Machine-learning estimates, not calculations

HfZrO4 (Pc), Be on the Hf site paired with the Hf vacancy, an ordered alloy | ML-predicted HSE06 | binding energy of the -2 complex 1.17 eV
zinc-blende SiGe, complex of a single Sb atom replacing Ge and the Se_Si substitutional defect at nearest-neighbour separation, an ordered alloy | surrogate HSE06 | neutral-state association energy 0.63 eV
GaSb (F-43m), Zr_Ga bound to a nearest-neighbour Ga vacancy with charge -2, zinc-blende | ML-predicted r2SCAN | migration enthalpy 1.96 eV
monoclinic HfO2 (P21/c), Be interstitial beside B in place of one Hf atom | ML-estimated HSE06 (remark: shallow levels aren't counted) | transition level above valence band (+2/+1) 0.32 eV
theta-Al2O3 (C2/m), F at a site normally held by O adjacent to the Li_Al substitutional defect | ML-predicted HSE06 | equilibrium binding energy at mid-gap 1.95 eV
cuprite Cu2O, nearest-neighbour pair of the F_i defect and interstitial Be | ML-HSE06 | neutral-state association energy 2.29 eV
tetragonal GeO2, nearest-neighbour configuration of one Ba atom in place of a host Ge atom and Ni at a site normally held by Ge | surrogate HSE06 | energy gain upon Ba_Ge(-1) + Ni_Ge(-1) → Ba_Ge–Ni_Ge(-2) 0.86 eV
wurtzite ZnO (P63mc), complex of an Ag atom occupying a Zn site and substitutional B on the Zn sublattice | ML-HSE06 | binding energy, neutral complex from neutral partners 2.18 eV
β-Ga2O3 (C2/m), La_Ga-Cr_i pair | ML-HSE06 (remark: shallow levels aren't counted) | energy of the +3/+2 transition below the conduction band bottom 2.83 eV
diamond cubic elemental silicon, vanadium interstitial defect next to substitutional germanium | ML-predicted HSE06 | complex binding energy (Ge_Si× + vanadiumᵢ× → (Ge_Si-vanadiumᵢ)×, isolated defects minus complex) 0.03 eV
zinc-blende GaP, Te_P substitution next to a Be_i interstitial | estimated HSE06 | binding energy for E_F pinned at the valence band's top -0.92 eV
2H-MoS2, O_S substitutional defect and one Cu atom in place of a host Mo atom on neighbouring sites | ML-estimated HSE06 | pair binding energy at total charge -3 0.18 eV
monoclinic ZrO2, complex of a Ba_Zr substitution and manganese in place of one zirconium atom | surrogate HSE06 (remark: shallow levels aren't counted) | -1/-2 level, VBM-referenced 1.9 eV
3C-SiC, Pd on C's site next to interstitial Cl | ML-HSE06 | complex binding energy for total charge +1 1.08 eV
GaN, Nb_Ga–V_Ga pair [-1], wurtzite | ML-estimated r2SCAN | migration barrier 2.72 eV
sinoite (Si2N2O), Sn substituting for Si as a nearest neighbour of the Li-on-Si substitution | ML-HSE06 | binding energy in the neutral charge state 0.66 eV